{"compound": "Cr3Ge contact to BeTe(001)", "method": "ML-r2SCAN", "interface energy [J m-2]": 1.87}